Learned estimates of DFT results for materials that may not exist (not simulated directly):

ML-DFT (r2SCAN) predicts that Mg7Fe3Ag7Rh3 (Pmm2) has an Im ε_inter at ħω = 5 eV of 4.30.

ML-DFT (r2SCAN) predicts that CaSrAl₂ intermetallic (No. 38) has an Im ε_inter at ħω = 5 eV of 4.52.

ML-DFT (r2SCAN) gives Mg₂CoIrAl₄ intermetallic (No. 38) an Im ε_inter at ħω = 5 eV of 7.87.

ML-DFT (r2SCAN) gives Co₄Ge₈Ir₄Mn₃Sc₃ (No. 71) an Im ε_inter at ħω = 5 eV of 9.8.